This document contains no calculations or measurements, only machine-learned estimates of what each named method would give. Some random noise has been added.

The ML-predicted r2SCAN meta-GGA prediction for the interface segregation energy (lowest-energy interface site minus semiconductor bulk site) of carbon occupying one Si site in the interfacial region of TaGe$_{2}$/Si(001) (remark: an idealized interface) is about -0.49 eV.
We report the ML-predicted r2SCAN meta-GGA interfacial segregation energy (energy at the preferred interface site, taking the semiconductor interior as zero) for the CaGe$_{2}$/Si(111) heterointerface hosting a single tin atom replacing Si (remark: an idealized interface) as -0.3 eV.
ML-predicted r2SCAN meta-GGA | indium at a site normally held by Si at the interface that SiGe(110) forms with Cr (remark: an idealized interface) | segregation energy (minimum dopant energy over interface sites minus its energy within the semiconductor) | -0.8 eV
Here the interface segregation energy for one gallium atom in place of a host Si atom at the plane of contact between amorphous Ho$_{2}$Si$_{2}$O$_{7}$ and Si(001) (remark: an idealized interface; a learned potential made the glass) is given by ML-predicted r2SCAN meta-GGA as 0.33 eV.
Q: What is the ML-predicted r2SCAN meta-GGA interfacial segregation energy (energy at the preferred interface site, taking the semiconductor interior as zero) for an interstitial palladium atom located at the Si(001)/Ti$_{2}$Cu$_{3}$ (relaxed from COD 1525232) boundary (remark: an idealized interface)? A: about -1.8 eV.
Result for the W (bcc)/Ge(001) heterointerface hosting the S_i defect (remark: an idealized interface), ML-predicted r2SCAN meta-GGA level, segregation energy per atom (most stable interface position minus a position inside the semiconductor): about -1.8 eV.
